Estimates, from a fitted model

# ML-estimated total thermal conductivity [W m⁻¹ K⁻¹]; ML-estimated hardness [gigapascals]; ML-estimated volume modulus [GPa]; ML-estimated highest optical mode frequency [cm⁻¹]
Zr0.15Ti0.85CoSb [F-43m] = 13.5, 7.7, 135, 280
Ni0.5Cu0.5Fe2S4 = 3.17, 3.81, 92, 390
Cs3TaTe4 [I-43m] = 0.61, 0.77, 11.8, 220
PbS0.2Se0.8 = 1.42, 0.56, 52, 63
Cu3NbS3.72Se0.28 = 3.25, 3.43, 44.0, 430
LiLa2RbPbSe5 = 0.70, 1.64, 34.5, 250
Sr2EuSn3Sb2As2 = 1.02, 2.31, 43.5, 200
BaHfTe4 = 0.78, 1.69, 33.0, 190
Li5CaSi3C2 = 3.34, 4.91, 51, 870
TlInO2 = 2.93, 3.05, 86, 510
MnV3Se6 = 2.37, 3.45, 61, 310
LaSbS2Te = 0.94, 1.16, 41.2, 280
Ti1.007S1.88Se0.12 = 3.59, 1.73, 47.4, 370
BiSb5 = 10.4, 0.57, 39.6, 140
CrGeO = 8.5, 6.0, 109, 520
Li0.3K0.7Br = 1.52, 0.122, 17.0, 200
SrCuGe2O6 = 3.13, 6.9, 89, 890
GdCu0.75Mn0.25O2.968 [Pnma] = 3.24, 7.6, 144, 670
Zr1.12Hf0.049Ir0.931Sb0.9 = 5.8, 7.5, 161, 230
Ca3GaSb3 = 1.48, 2.79, 41.3, 240
TlAg9S5 = 0.219, 0.53, 54, 290
Cu3SbTe4 = 6.0, 1.87, 52, 190
InAg3S4 = 2.96, 0.99, 54, 340
O3Pt3P4 = 12.4, 11.1, 177, 760